Machine-learning estimates, not calculations

According to ML-predicted r2SCAN+rVV10, hexagonal TiSe (10-10) on hexagonal CdSe (10-10) (remark: this method failed a lab check: work of separation) has a work of separation W_sep of 0.56 J m-2.

At the ML-predicted r2SCAN+rVV10 level, Au (001) on top of Mn5Si3-type Ti₅Si₃ (10−10) (remark: this method has passed no lab check, and failed one on pairs that react) shows a work of separation W_sep of 3.24 J m-2.

At the ML-predicted r2SCAN+rVV10 level, cubic ThGe (100) on monoclinic CuAl (11-2) shows a work of separation W_sep of 2.02 J m-2.

According to ML-predicted r2SCAN+rVV10, cubic K (100) on cubic ZrO₂ (110) (remark: this method failed a lab check: work of separation) has a work of separation W_sep of 0.52 J m-2.

According to ML-predicted r2SCAN+rVV10, monoclinic NiWO₄ (120) on rhombohedral Al₄C₃ (0001) has a work of separation W_sep of 1.21 J m-2.

At the ML-predicted r2SCAN+rVV10 level, Pnnm FeAs2(010) on I-42d CuBSe2(101) shows a work of separation W_sep of 0.72 J m-2.

At the ML-predicted r2SCAN+rVV10 level, tetragonal CoSn₂ (101) on cubic FeRh (100) shows a work of separation W_sep of 3.31 J m-2.

At the ML-predicted r2SCAN+rVV10 level, cubic LaMg₂ (111) on tetragonal NbBO₄ (100) (remark: this method failed a lab check: work of separation) shows a work of separation W_sep of 2.43 J m-2.